Formula; Space group; Theory; Magnetic moment [Bohr magnetons per atom]
LuIr₂O₄; Fd-3m, #227; ML-r2SCAN meta-GGA; 0.001
Zn₃Ga₂Co₃Cu₃Ag; R3m, #160; ML-r2SCAN meta-GGA; 0.001